glassy 62.3SiO2-22.7Al2O3-7.1Sc2O3-7.8MgO (mol%); ML-r2SCAN+rVV10 (remark: a learned potential made the glass); formation energy E_f: -3.1 eV/atom
glassy Si0.93Y0.07O0.824N0.761; ML-r2SCAN+rVV10 (remark: a learned potential made the glass); formation energy E_f: -2.0 eV/atom
glassy 47.1In2O3-26.5SnO2-22.1MgO-4.4SiO2 (mol%); ML-r2SCAN+rVV10 (remark: a learned potential made the glass); formation energy E_f: -2.0 eV/atom
amorphous Ta38Ti31La31 oxide; ML-r2SCAN+rVV10 (remark: a learned potential made the glass); formation energy E_f: -3.4 eV/atom